All results below come from a machine-learned surrogate that estimates what the named method would give; none is a calculation or measurement. Some random noise has been added.

For the nearest-neighbour configuration of the Cr interstitial and the Cl-on-O substitution in TiO2 (P42/mnm), estimated HSE06 gives the defect binding energy (pair and separate parts all uncharged, positive means bound) as -0.54 eV.
System: MgO with the Sn-on-Mg substitution sitting right next to a vacant O site; functional: estimated HSE06; binding energy (cost of moving the two defects far apart, all species neutral): 2.49 eV.
The neutral-state binding energy that estimated HSE06 assigns to an extra Na atom between lattice sites paired with the Ta-on-N substitution at nearest-neighbour distance in Si2N2O (Cmc21) is about 0.4 eV.
Evaluating the defect-pair binding energy (all species neutral, positive for attraction) for rhombohedral LaAlO3 with an extra Au atom between lattice sites sitting right next to the As_Al substitutional defect with estimated HSE06 gives 3.6 eV.
For C at a site normally held by Si next to one B atom in an interstitial position in zircon, ZrSiO4, we find the estimated HSE06 binding energy (neutral pair relative to its separate neutral parts, positive if bound) to be about 3.1 eV.
Note on the Br_S substitutional defect paired with O substituting for S at nearest-neighbour distance in monolayer WS2: pair binding energy (energy of the isolated neutral defects minus that of the neutral pair) with estimated HSE06 is 1.2 eV.
For zinc-blende GaP containing Zr on the Ga sublattice and Bi at a site normally held by Ga as nearest neighbours, the estimated HSE06 association energy (energy released on pairing, with all species neutral) is about 0.9 eV.
Our estimated HSE06 estimate of the association energy (energy released on pairing, with all species neutral) for a complex of Sn at a site normally held by Ca and a vacancy left by a missing Ca atom at nearest-neighbour separation in fluorite CaF2 is 7.3 eV.
Modelling the In_Te substitutional defect with a single Ru adatom as its nearest neighbour in monolayer MoTe2 with estimated HSE06, one finds that the binding energy (energy released when two neutral defects form a neutral pair) is 1.5 eV.
Estimated defect-pair binding energy (all species neutral, positive for attraction) for Ag at an interstitial site captured by the O vacancy in α-Al2O3 (estimated HSE06): about 5.0 eV.
If you need the association energy (energy released on pairing, with all species neutral) for the Zn monovacancy and Sr on the Zn sublattice on neighbouring sites in zinc-blende ZnS, estimated HSE06 gives about 0.93 eV.
Estimated HSE06 | a pair of adjacent defects in polar orthorhombic HfO2 comprising an interstitial O atom and Re on the Hf sublattice | association energy (energy released on pairing, with all species neutral) | 2.6 eV
Modelling an interstitial H atom adjacent to an interstitial F atom in cubic BN with estimated HSE06, one finds that the complex binding energy (sum of the two neutral formation energies minus that of the neutral pair) is 4.0 eV.
